Predictions of a model fitted to DFT for real and hypothetical materials (not calculations).

ML-r2SCAN+rVV10 run on Ba3SiTe5 (P-3m1) finished: shear modulus = 13.1 GPa